ML-DD-RSH-CAM predicts that a lanthanum substitutional on strontium (La<sub>Sr</sub>) in Sr<sub>4</sub>Hf<sub>3</sub>O<sub>10</sub> (I4/mmm) (remark: further charges may be stable) has a transition level above valence band (+1/0) of 6.47 eV. ML-r²SCAN gives yttrium dissolved at low concentration in rhenium (Re) (P6<sub>3</sub>/mmc) a heat of solution from its element of 2.71 eV. ML-r²SCAN gives amorphous SiO<sub>2</sub>/HfO<sub>2</sub> with a mixed-oxide dipole layer (75% Ba, 25% Ge) (remark: a learned potential made the glass; this method failed a lab check; the HfO2 is largely crystalline) a threshold shift of -1.127 V. ML-r²SCAN gives the (001) surface of Mg5BeN4 (Pmmn) an ionization potential of 3.23 eV. ML-GW (G0W0 from r2SCAN) predicts that BaIn2SiBr2Cl2 (I-42m) has an estimated band gap of 2.02 eV. ML-r2SCAN+rVV10 gives the AgAlP<sub>2</sub>S<sub>6</sub> bilayer (remark: this method failed a lab check) a work of separation of 0.250 J/m². ML-r2SCANh predicts that MgSn<sub>3</sub>GeO<sub>2</sub>S<sub>3</sub> (P3m1) has an electronic permittivity of 7.87. ML-HSE predicts that the (001) face of FeOCl-type hafnium chloronitride (from the bulk band edges) has an ionization potential of 7.29 eV. ML-r2SCAN+rVV10 with HSE06 band edges predicts that the HfN(100) (Fm-3m)/KPrTe<sub>2</sub>(10-14) (R-3m) contact (remark: this method failed a lab check; 4f levels left out) has an electron barrier of 0.09 eV. ML-r2SCAN and r2SCAN+rVV10 gives Cu<sub>3</sub>NbSe<sub>3</sub>O (R3m) an electronic permittivity of 6.75. ML-r2SCAN+U gives NiAlO<sub>4</sub> (I4<sub>1</sub>md) an estimated band gap of 0.00 eV. ML-r²SCAN gives BaIrIn (P6<sub>3</sub>/mmc) an estimated band gap of 0.00 eV.